This document contains no calculations or measurements, only machine-learned estimates of what each named method would give. Some random noise has been added.

ML-HSE06 puts the trapping energy (energy released when the neutral cluster binds one more neutral interstitial) for zirconium at an interstitial site held at the Ga2V complex in diamond-cubic Ge (Fd-3m) at 2.7 eV.
The ML-HSE06 number for the interstitial detachment energy (cost of moving the added interstitial far from the cluster, all species neutral) of the Ti_i defect bound to a vacant site bordered by four Te in substitutional positions in diamond-cubic Ge (Fd-3m) is 1.3 eV.
The ML-HSE06 data give the complex binding energy (neutral defects, isolated defects minus complex) for the Re-Sn pair (Re<sub>Ge</sub>–Sn<sub>Ge</sub>) in zinc blende Si<sub>0.5</sub>Ge<sub>0.5</sub> (F-43m, chemically ordered alloy) as 0.34 eV.
When the dopant-decorated vacancy AsV in diamond-cubic Ge (Fd-3m) after capturing interstitial silver is treated with ML-HSE06, the trapping energy (energy released when the neutral cluster binds one more neutral interstitial) is 3.68 eV.
The value we adopt for the ML-HSE06 interstitial binding energy (relative to the existing neutral cluster and a distant neutral interstitial, positive if bound) of the complex formed when the S_i defect joins a vacant site bordered by one N in substitutional positions in diamond cubic Si (Fd-3m, no. 227) is 5.5 eV.
